Estimates, from a fitted model

For each compound: ML-estimated band gap [electron-volts]; ML-estimated Hill shear modulus [gigapascals]
GaBi0.09Fe0.91TeO6 = 2.63, 85
gadolinium beryllium phosphide (GdBe6P5) = 0.75, 75
LiCu2.9Ag0.1TiSe4 = 1.84, 19.8
Ba3Ta2Se4.8S3.2 = 1.35, 20.6
Co0.9Mn0.1SO4 = 4.00, 40.0
sodium aluminum molybdenum oxide (Na3Al2Mo5O16) = 1.36, 68
K2Sn0.97As2Pd0.03S6 = 1.81, 12.2
R-3m Ca2PCl = 2.50, 26.8
Sr0.2Yb0.8C2 = 1.52, 33.4
potassium cobalt oxide (K3CoO2) = 1.45, 12.4
Cs2LiSbBr6 = 2.65, 7.7
cesium gadolinium copper telluride (CsGdCuTe3) = 1.11, 14.1
Al0.7Ga0.3PO4 = 7.59, 30.6
Sr3Pd0.2Cu0.8Nb2O9 = 2.33, 65
Ag2Se0.5S0.5 = 0.58, 13.8
Rb3SrNb4NO11 = 2.70, 58
BaScAgS3 = 2.24, 32.6
magnesium iron strontium oxide (MgFe4SrO8) = 2.29, 45.2
iron gallium selenide (Fe3GaSe6) = 0.52, 21.1
BiPb6ClO7 = 2.50, 16.4
silver copper tin sulfide (Ag2Cu2SnS4) = 1.22, 18.1
Rb0.1Cs1.9NaYI6 = 3.84, 6.4
LiCdV0.4P0.6O4 = 3.57, 36.3
Cu0.3Ni0.7H2O2 = 2.98, 35.1
In0.95Sb0.05Se0.99 = 1.18, 15.4
InCuAs2S6 = 1.54, 16.1
sodium aluminum indium selenide (NaAl0.09In2.91Se5) = 2.20, 12.1
CdFe2Mo2Se3S9 = 1.19, 15.3
BeTe0.6S0.4 = 3.00, 49.3
ZnSnS2 = 1.88, 22.4
Pb0.2Ge0.8S = 1.38, 18.5
hexagonal CsMgBr3 (cesium magnesium bromide) (P63/mmc, #194) = 6.46, 6.7